Q: What does ML-HSE06 give for a Co-on-Nb substitution (Co(Nb)) in Li4TaNb3O12 (lithium tantalum niobium oxide) (space group R3, rhombohedral) (remark: further charges may be stable)?
A: The E(-/0) - E_VBM is 1.38 eV.

Q: What does ML-r²SCAN+rVV10 with HSE06 band edges give for a N-on-Te substitution (N(Te)) in BaTe2 (barium telluride) (space group I4/mcm, tetragonal) (remark: further charges may be stable)?
A: The E(-/0) - E_VBM is 0.24 eV.

Q: What does ML-r²SCAN with HSE06 band edges give for a Ga-on-Se substitution (Ga(Se)) in Cu2SiSeS2 (space group Imm2, orthorhombic) (remark: further charges may be stable)?
A: The E(-/0) - E_VBM is 0.76 eV.

Task: estimate the ML-r²SCAN with HSE06 band edges result for a Hg vacancy (V(Hg)) in HgZnSn2As4 (mercury zinc tin arsenide) (space group I-4, tetragonal) (remark: further charges may be stable).
Answer: E(-/0) - E_VBM 0.05 eV

Task: estimate the ML-r²SCAN with HSE06 band edges result for a W-on-Nb substitution (W(Nb)) in LuNbO4 (lutetium niobium oxide) (space group P2/c, monoclinic) (remark: further charges may be stable).
Answer: E(-/0) - E_VBM 4.53 eV

Q: What does ML-HSE06 give for Ge on the S site (Ge(S)) in Ca2GeS3 (space group Immm, orthorhombic) (remark: further charges may be stable)?
A: The E(-/0) - E_VBM is 1.11 eV.

Task: estimate the ML-HSE06 result for a Sn vacancy (V(Sn)) in Hf7SnO16 (hafnium tin oxide) (space group P1, triclinic) (remark: further charges may be stable).
Answer: E(-/0) - E_VBM 1.60 eV

Q: What does ML-DD-RSH-CAM give for a S-on-F substitution (S(F)) in ZnF2 (zinc fluoride) (space group Pnma, orthorhombic) (remark: further charges may be stable)?
A: The E(-/0) - E_VBM is 6.68 eV.

Q: What does ML-HSE06 give for Sb on Ge's site in Sr2MgGe2O7 (space group P-421m) (remark: further charges may be stable)?
A: The E(-/0) - E_VBM is 3.95 eV.

Task: estimate the ML-r²SCAN with HSE06 band edges result for a Cl-on-O substitution (Cl(O)) in Ag3NSeO3 (space group R3c, rhombohedral) (remark: further charges may be stable).
Answer: E(-/0) - E_VBM 1.05 eV

Task: estimate the ML-r²SCAN with HSE06 band edges result for F on the O site (F(O)) in RhOF (space group R-3, rhombohedral) (remark: further charges may be stable).
Answer: E(-/0) - E_VBM 2.21 eV

Q: What does ML-r²SCAN+rVV10 with HSE06 band edges give for Ba on Y's site in K2Rb6BaYAgTe7 (space group C2) (remark: further charges may be stable)?
A: The E(-/0) - E_VBM is 0.77 eV.

Task: estimate the ML-HSE06 result for Cr on Pt's site in PtIn6Ge2O9 (space group Fm-3m) (remark: further charges may be stable).
Answer: E(-/0) - E_VBM 1.01 eV

Task: estimate the ML-HSE06 result for the As self-interstitial (As(i)) in MgAl2SiAs4 (space group Cmcm, orthorhombic) (remark: further charges may be stable).
Answer: E(-/0) - E_VBM 0.95 eV

Task: estimate the ML-DD-RSH-CAM result for a Nb-on-W substitution (Nb(W)) in MgW2O7 (magnesium tungsten oxide) (space group P21, monoclinic) (remark: further charges may be stable).
Answer: E(-/0) - E_VBM 2.67 eV

Task: estimate the ML-r²SCAN+rVV10 with HSE06 band edges result for O vacancy in H10C7SeSO4 (space group Cc) (remark: further charges may be stable).
Answer: E(-/0) - E_VBM 3.55 eV

Q: What does ML-r²SCAN with HSE06 band edges give for a N-on-Se substitution (N(Se)) in ZnGa2Se4 (zinc gallium selenide) (space group I-4, tetragonal) (remark: further charges may be stable)?
A: The E(-/0) - E_VBM is 0.81 eV.

Q: What does ML-r²SCAN with HSE06 band edges give for a Se-on-P substitution (Se(P)) in Cu4SnP10 (copper tin phosphide) (space group R3m, rhombohedral) (remark: further charges may be stable)?
A: The E(-/0) - E_VBM is 1.18 eV.

Task: estimate the ML-r²SCAN with HSE06 band edges result for a N-on-O substitution (N(O)) in Ni2Mo3O8 (nickel molybdenum oxide) (space group P63mc, hexagonal) (remark: further charges may be stable).
Answer: E(-/0) - E_VBM 0.97 eV

Q: What does ML-HSE06 give for a Cl-on-Se substitution (Cl(Se)) in Rh2Ge3Se3 (space group R-3, rhombohedral) (remark: further charges may be stable)?
A: The E(-/0) - E_VBM is 0.84 eV.

Q: What does ML-HSE06 give for a N-on-O substitution (N(O)) in Ra2CePdO6 (radium cerium palladium oxide) (space group Fm-3m, cubic) (remark: further charges may be stable)?
A: The E(-/0) - E_VBM is 1.87 eV.

Q: What does ML-r²SCAN give for a F-on-S substitution (F(S)) in MoS2 (molybdenum sulfide) (space group P63/mmc, hexagonal) (remark: further charges may be stable)?
A: The E(-/0) - E_VBM is 1.36 eV.

Task: estimate the ML-r²SCAN with HSE06 band edges result for a Li-on-I substitution (Li(I)) in K2ScIO6 (space group Fm-3m, cubic) (remark: further charges may be stable).
Answer: E(-/0) - E_VBM 1.28 eV

Task: estimate the ML-HSE06 result for a Ni-on-Cu substitution (Ni(Cu)) in CuAlO2 (copper aluminum oxide) (space group P63/mmc, hexagonal) (remark: further charges may be stable).
Answer: E(-/0) - E_VBM 2.84 eV